# Learned estimates of DFT results for real and hypothetical materials (not calculations)

Au (Fm-3m), dilute Ag solute by ML-r²SCAN → enthalpy of solution from the pure element -0.20 eV